Estimated by a model fitted to DFT

compound; method; remark; W_sep [J/m^2]
TiSe2(0001) (P-3m1) grown on MoP(0001) (P-6m2); ML-predicted r2SCAN+rVV10; -; 2.35
Sb(0001) (R-3m) grown on Cu2GeTe3(121) (Imm2); ML-predicted r2SCAN+rVV10; -; 0.39
NiSi(001) (Pnma) grown on SrAl4O7(110) (C2/c); ML-predicted r2SCAN+rVV10; this method failed a lab check: work of separation; 1.85
Cu6Sn5(100) (C2/c) grown on V2C(110) (Pbcn); ML-predicted r2SCAN+rVV10; -; 3.98
ScNi2(111) (Fd-3m) grown on CoGa(111) (Pm-3m); ML-predicted r2SCAN+rVV10; -; 3.96
Rh(111) (Fm-3m) grown on RhSi(110) (P213); ML-predicted r2SCAN+rVV10; -; 4.07
W(110) (Im-3m) grown on Li3Sb(100) (Fm-3m); ML-predicted r2SCAN+rVV10; this method failed a lab check: work of separation; 1.93
NbAs(103) (I41md) grown on LaNbO4(22-1) (C2/c); ML-predicted r2SCAN+rVV10; this method failed a lab check: work of separation; 1.24
NaBr(100) (Fm-3m) grown on ScAlN2(110) (Pmc21) [wurtzite (10-10)]; ML-predicted r2SCAN+rVV10; -; 0.6
P63/mmc Zr(10-10) on R-3m RbLaO2(10-14); ML-predicted r2SCAN+rVV10; this method failed a lab check: work of separation; 1.15
V-terminated cubic perovskite-structured SrVO3(001) with a Nb(110) overlayer; ML-predicted r2SCAN+rVV10; this method has passed no lab check, and failed one on pairs that react; 3.48
SrPd2(111) (Fd-3m) grown on Ge(110) (Fd-3m); ML-predicted r2SCAN+rVV10; this method failed a lab check: work of separation; 1.99
LaSn3(111) (Pm-3m) grown on MgAg(111) (Pm-3m); ML-predicted r2SCAN+rVV10; -; 1.63
Pm-3m YPt3(110) on R-3 Ba2BiSbO6(01-12); ML-predicted r2SCAN+rVV10; this method failed a lab check: work of separation; 1.66
R-3m KLaTe2(0001) on Pnma SnSe(100); ML-predicted r2SCAN+rVV10; -; 0.27
ThSe(100) (Fm-3m) grown on InTe(100) (Fm-3m); ML-predicted r2SCAN+rVV10; -; 1.62
YH2(111) (Fm-3m) grown on Ca4P2O(001) (I4/mmm); ML-predicted r2SCAN+rVV10; this method failed a lab check: work of separation; 0.68
lithiophosphate-structured Li3PO4(010) with a Zn(0001) overlayer; ML-predicted r2SCAN+rVV10; this method failed a lab check: a work of adhesion's change between two substrates; 0.46
Mo-terminated A15-structured Mo3Si(110) with a NiAl(110) overlayer; ML-predicted r2SCAN+rVV10; this method has passed no lab check, and failed one on pairs that react; 4.17
BiVO4(11-1) (C2/c) grown on ZrSe2(0001) (P-3m1); ML-predicted r2SCAN+rVV10; -; 0.31
Nb3Au(100) (Pm-3n) grown on YMg(100) (Pm-3m); ML-predicted r2SCAN+rVV10; -; 3.07
Au(001) on LaGaO3(100) (orthorhombic perovskite structure); ML-predicted r2SCAN+rVV10; this method failed a lab check: a work of adhesion's change between two substrates; 0.99
Ti3AlC2(0001) (P63/mmc) grown on MoB(001) (I41/amd); ML-predicted r2SCAN+rVV10; -; 5.18
Ta2C(0001) (P-3m1) grown on LaTaO4(100) (P21/c); ML-predicted r2SCAN+rVV10; this method failed a lab check: work of separation; 1.59
Ag3Sn(100) (Pmmn) grown on PdCoO2(01-12) (R-3m); ML-predicted r2SCAN+rVV10; -; 1.51
Fm-3m La(111) on P63/mmc PtSn(10-10); ML-predicted r2SCAN+rVV10; -; 2.68
NdCd(111) (Pm-3m) grown on MnPt(101) (P4/mmm); ML-predicted r2SCAN+rVV10; -; 2.9
I4/mcm V5Si3(101) on I4/mcm Hf2Ge(112); ML-predicted r2SCAN+rVV10; -; 4.17
Ru(10-11) (P63/mmc) grown on CoPt(001) (P4/mmm); ML-predicted r2SCAN+rVV10; -; 4.92
NdTe(100) (Fm-3m) grown on MgH2(100) (P42/mnm); ML-predicted r2SCAN+rVV10; this method failed a lab check: work of separation; 0.78
Ni3P(110) (I-4) grown on BaMg2P2(0001) (P-3m1); ML-predicted r2SCAN+rVV10; this method failed a lab check: work of separation; 1.46
P63/mmc ZrNi3(10-10) on Fm-3m Th(110); ML-predicted r2SCAN+rVV10; -; 3.71